Machine-learning estimates, not calculations

| Crystal | Case | Theory | Binding energy of the -2 complex [eV] |
|---|---|---|---|
| monoclinic HfO2 | C at a site normally held by O and the Li_Hf substitutional defect on neighbouring sites | estimated HSE06 | 1.74 |